Within ML-hybrid DFT (HSE06), Sb5P12S5 (P21) is found to have an estimated band gap of 0.67 eV.
ordered Rb1.5K1.5OS2 (P-62m) was studied in ML-hybrid DFT (HSE06), where its estimated band gap equals 2.77 eV.